Surrogate-model predictions

crystal & theory & remark & W$_{sep}$ [J/m2] \\
\hline
Au(100)/ScAl$_{3}$(111) interface & ML-estimated r2SCAN+rVV10 & - & 3.1 \\
Cd(0001) coating on fluorite-type CeO$_{2}$(110) & ML-estimated r2SCAN+rVV10 & this method failed a lab check: a work of adhesion's change between two substrates & 0.9 \\
Pm-3m YbPd(110) on P4132 Ta3Al2C(110) & ML-estimated r2SCAN+rVV10 & - & 3 \\
GeF$_{2}$(100)/TaON(100) interface & ML-estimated r2SCAN+rVV10 & - & 0.8 \\
InS(100)/CaCd$_{2}$Sb$_{2}$(0001) interface & ML-estimated r2SCAN+rVV10 & - & 0.4 \\
NaMgF$_{3}$(101)/cubic ZnS(100) interface & ML-estimated r2SCAN+rVV10 & - & 0.8 \\
TiAl$_{3}$(112)/ScB$_{12}$(110) interface & ML-estimated r2SCAN+rVV10 & - & 3.8 \\
Al(111) coating on niobium monoxide-type NbO(110) & ML-estimated r2SCAN+rVV10 & this method has passed no lab check, and failed one on pairs that react & 2.9 \\
AlGaAs$_{2}$(112) [zincblende (110)]/AlGaN$_{2}$(100) [wurtzite (11-20)] interface & ML-estimated r2SCAN+rVV10 & - & 1.3 \\
Al(001) coating on ilmenite-type ZnTiO$_{3}$(10$\bar{1}$4) & ML-estimated r2SCAN+rVV10 & this method failed a lab check: a work of adhesion's change between two substrates & 1.4 \\
Pnma PtSi(011) on Fddd Ag2SO4(001) & ML-estimated r2SCAN+rVV10 & this method failed a lab check: work of separation & 1.7 \\
Cd(0001) coating on lithium metasilicate-type Li$_{2}$SiO$_{3}$(100) & ML-estimated r2SCAN+rVV10 & this method failed a lab check: a work of adhesion's change between two substrates & 0.3 \\
Zn$_{2}$V$_{2}$O$_{7}$(021)/CdF$_{2}$(110) interface & ML-estimated r2SCAN+rVV10 & - & 1 \\
PtSi(101)/Ba$_{2}$HfS$_{4}$(110) interface & ML-estimated r2SCAN+rVV10 & this method failed a lab check: work of separation & 1.2 \\
Pm-3m TmAu(100) on P42/mnm TaO2(110) & ML-estimated r2SCAN+rVV10 & - & 2.8 \\
Bi$_{2}$TeO$_{6}$(010)/KMgF$_{3}$(100) interface & ML-estimated r2SCAN+rVV10 & - & 1.1 \\
Na(100)/Ta$_{2}$GaC(0001) interface & ML-estimated r2SCAN+rVV10 & - & 1.4 \\
P42/mnm MoO2(100) on P21/c Bi2O3(010) & ML-estimated r2SCAN+rVV10 & this method failed a lab check: work of separation & 0.4 \\
YGa$_{2}$(11$\bar{2}$0)/IrSi(011) interface & ML-estimated r2SCAN+rVV10 & - & 2.6 \\
Ta$_{5}$N$_{6}$(0001)/TbZn(110) interface & ML-estimated r2SCAN+rVV10 & - & 2.9 \\
Sr(111) on Ta3N5(110) (pseudobrookite structure) & ML-estimated r2SCAN+rVV10 & this method failed its lab check & 1.5 \\
NiAl(110) coating on rutile-type MgF$_{2}$(101) & ML-estimated r2SCAN+rVV10 & this method failed a lab check: a work of adhesion's change between two substrates & 0.5 \\
Ti$_{5}$Te$_{4}$(100)/BaAu$_{2}$P$_{4}$(001) interface & ML-estimated r2SCAN+rVV10 & this method failed a lab check: work of separation & 1.3 \\
MnSb(10$\bar{1}$0)/Cr$_{2}$AlC(0001) interface & ML-estimated r2SCAN+rVV10 & - & 3.1 \\